# ML estimates for real and hypothetical materials

Ga5Pt4Ta (P4/mmm, No. 123) was studied in ML-r2SCAN meta-GGA, where its ρ × λ (worst axis) equals 20.0 ×10⁻¹⁶ Ω m².
Nd4SiSb (P2_1/m, No. 11) was studied in ML-r2SCAN meta-GGA, where its ρ × λ (worst axis) equals 52 ×10⁻¹⁶ Ω m².